WIr3 on Ge(110) | ML-r2SCAN with HSE06 band edges (remark: this method failed a lab check) | electron barrier height: 0.51 eV
VP4 on InAs(110) | ML-r2SCAN with HSE06 band edges (remark: this method failed a lab check) | electron barrier height: -0.44 eV
CrP2 on a CdS(0001) substrate | ML-r2SCAN with HSE06 band edges (remark: this method failed a lab check) | electron barrier height: 0.36 eV
VRh3 on a 4H-SiC(0001) substrate | ML-r2SCAN with HSE06 band edges (remark: this method failed a lab check) | electron barrier height: 1.77 eV
V on 4H-SiC(0001) | ML-r2SCAN with HSE06 band edges (remark: this method failed a lab check) | electron barrier height: 1.02 eV
ZrNi on a 3C-SiC(110) substrate | ML-r2SCAN with HSE06 band edges (remark: this method failed a lab check) | electron barrier height: 0.56 eV
YAu on a Si(111) substrate | ML-r2SCAN with HSE06 band edges (remark: this method failed a lab check) | electron barrier height: 0.27 eV
VAu2 on a Ga2AsP(110) substrate | ML-r2SCAN with HSE06 band edges (remark: this method failed a lab check) | electron barrier height: 1.19 eV
NbNi3 on a diamond(001) substrate | ML-r2SCAN with HSE06 band edges (remark: this method failed a lab check) | electron barrier height: 4.32 eV
HfPd3 on an AlGaN2(10-10) substrate | ML-r2SCAN with HSE06 band edges (remark: this method failed a lab check) | electron barrier height: 1.83 eV
HfSi on AlN(0001) | ML-r2SCAN with HSE06 band edges (remark: this method failed a lab check) | electron barrier height: 2.54 eV
HfGe2 on Si(110) | ML-r2SCAN with HSE06 band edges (remark: this method failed a lab check) | electron barrier height: 0.45 eV
VP on a 6H-SiC(0001) substrate | ML-r2SCAN with HSE06 band edges (remark: this method failed a lab check) | electron barrier height: 0.75 eV
HfNi2Si2 on AlN(000-1) | ML-r2SCAN with HSE06 band edges (remark: this method failed a lab check) | electron barrier height: 2.14 eV
TiC on a Si(001) substrate, with segregated Ti | ML-r2SCAN with HSE06 band edges (remark: this method failed a lab check) | electron barrier height: 0.34 eV
La3In on an InP(001) substrate | ML-r2SCAN with HSE06 band edges (remark: this method failed a lab check) | electron barrier height: -0.05 eV
Zr5Ge3 on an AlAs(001) substrate | ML-r2SCAN with HSE06 band edges (remark: this method failed a lab check) | electron barrier height: 0.74 eV
HfOs on InGaAs2(001) | ML-r2SCAN with HSE06 band edges (remark: this method failed a lab check) | electron barrier height: -0.15 eV
RhSn2 on a SiGe(001) substrate | ML-r2SCAN with HSE06 band edges (remark: this method failed a lab check) | electron barrier height: 0.79 eV
ZrH on an AlN(0001) substrate | ML-r2SCAN with HSE06 band edges (remark: this method failed a lab check) | electron barrier height: 1.87 eV
Cr2AlC on AlN(0001) | ML-r2SCAN with HSE06 band edges (remark: this method failed a lab check) | electron barrier height: 2.62 eV
Hf5Sn3 on an AlGaN2(0001) substrate | ML-r2SCAN with HSE06 band edges (remark: this method failed a lab check) | electron barrier height: 0.97 eV
Pt7Cu on CdS(0001) | ML-r2SCAN with HSE06 band edges (remark: this method failed a lab check) | electron barrier height: 0.47 eV
LaPt5 on a ZnS(001) substrate | ML-r2SCAN with HSE06 band edges (remark: this method failed a lab check) | electron barrier height: 1.41 eV
ZrRu on a GaN(000-1) substrate | ML-r2SCAN with HSE06 band edges (remark: this method failed a lab check) | electron barrier height: 0.91 eV
ScRh3 on a BP(110) substrate | ML-r2SCAN with HSE06 band edges (remark: this method failed a lab check) | electron barrier height: 1.30 eV
NbPd3 on a 6H-SiC(0001) substrate | ML-r2SCAN with HSE06 band edges (remark: this method failed a lab check) | electron barrier height: 1.41 eV
VIr on a diamond(001) substrate | ML-r2SCAN with HSE06 band edges (remark: this method failed a lab check) | electron barrier height: 4.07 eV
Sr5Si3 on a GaAs(001) substrate | ML-r2SCAN with HSE06 band edges (remark: this method failed a lab check) | electron barrier height: 0.54 eV
MgPd on O-terminated diamond(001) | ML-r2SCAN with HSE06 band edges (remark: this method failed a lab check) | electron barrier height: 3.91 eV
Nb2AlC on an InGaAs2(001) substrate | ML-r2SCAN with HSE06 band edges (remark: this method failed a lab check) | electron barrier height: -0.22 eV
VB on a Si(110) substrate, with segregated Al | ML-r2SCAN with HSE06 band edges (remark: this method failed a lab check) | electron barrier height: 0.54 eV